Machine-learning estimates, not calculations

Calculations on Fe on Si's site next to interstitial Ni in 3C-SiC with estimated HSE06 yield a binding energy with the Fermi level at the conduction band's bottom of 0.52 eV.